Estimates, from a fitted model

Columns: ML-estimated bulk modulus B [GPa]; ML-estimated average volume per atom [Å³]; ML-estimated room-temperature thermal conductivity [W/(m K)]; ML-estimated Debye θ [K]
RbGa2S2: 28.2, 26.1, 1.62, 230
CsSiSeN: 24.2, 26.3, 1.53, 160
VZr2Li4SeN5: 108, 11.83, 3.68, 520
NiNbMo: 237, 14.68, 19.1, 400
La16Au3C10: 65, 23.9, 1.70, 220
NiAl2: 122, 14.57, 91, 490
LaTeI: 31.5, 37.4, 0.97, 160
Fd-3m Zr2Er2O7: 171, 12.96, 1.88, 510
Mg4Te3O10: 63, 13.61, 2.38, 380
Au0.1Pd0.9Te2: 63, 24.2, 15.4, 210
Mg0.05In5.95MoO12: 170, 12.19, 2.58, 410
Al0.85Ga0.15N0.94: 204, 10.60, 21.8, 860
SrWO3: 192, 12.68, 46.1, 440
N6S: 10.4, 14.63, 3.65, 220
Cmcm NdNiSn4: 75, 23.0, 19.6, 240
Cd2Te7W2: 33.1, 28.5, 1.16, 150
Sc0.8Zr0.3F3.2: 70, 15.58, 5.01, 430
Fddd Cr2GeO4: 131, 11.16, 3.60, 500
F-43m FeNb0.45Ti0.55Sb: 135, 17.41, 7.4, 360
W3CoMgO8: 182, 10.78, 5.3, 430
Al3CeFeO12Sm3: 188, 11.19, 3.23, 540
ZrSe: 118, 19.92, 6.3, 350
I4/mmm CeSi2Ir2N: 185, 15.35, 4.08, 330
Au2NiS4: 57, 18.87, 2.53, 220